InSe monolayer/Sb (01-12)
functional: ML-r2SCAN+rVV10
unrelaxed W_sep: 0.30 J/m^2